## Bi3PaBa2 (Fddd, No. 70), point defect V(Bi)
ML-r2SCAN with HSE06 band edges results
remark: further charges may be stable
(0/−1) level relative to the valence band maximum: 0.9 eV

## Be4SrBaN4 (I4/mcm, No. 140), (112) facet
an ML model of the study of adsorption in HSE06+D4 (starting from r2SCAN+rVV10's structures) results
HSE06-D4 adsorption energy of H2O: -1.2 eV

## amorphous Si42B23Ta20La15 oxynitride with 42% N
ML-r²SCAN results
remark: a learned potential made the glass
static relative permittivity ε_r: 12

## Pd5Os (Cmmm, No. 65), (001) facet
ML-r²SCAN results
E_vac − E_F: 4.8 eV

## Al3Nb15P2 (P42/m, No. 84), (211) facet
ML-r²SCAN results
γ_surf: 2.2 J/m^2

## orthorhombic Ta3N5(001) on a cubic BaF2(111) substrate
ML-r2SCAN+rVV10 results
remark: this method failed a lab check
interface separation energy: 1.1 J/m^2

## Li8GeTe3S12 (P4), S vacancy, in the growth that favours it most
ML-r2SCAN with HSE06 band edges results
remark: further charges may be stable
ΔH_f (E_F = E_VBM + E_g/2): 0.8 eV

## arsenic (Fm-3m, No. 225), isolated Zn impurity
ML-r²SCAN results
solution energy E_sol (elemental solute reference): -0.1 eV

## 1L SnSe contacted by Pd(111)
ML-r2SCAN+rVV10 results
unrelaxed interfacial cleavage energy: 2.0 J/m^2

## AlGaN2(0001) contacted by ErSi
ML-r2SCAN with HSE06 band edges results
remark: this method failed a lab check; 4f levels left out
n-type SBH: 0.9 eV

## Zr2N2O (P-3m1, No. 164), (01-11) facet, from the bulk band edges
ML-HSE06 results
VBM depth below vacuum: 5.4 eV

## tetragonal HfSiS(001) on a hexagonal GaN(10-10) substrate
ML-r2SCAN+rVV10 results
remark: this method failed a lab check
interface separation energy: 0.6 J/m^2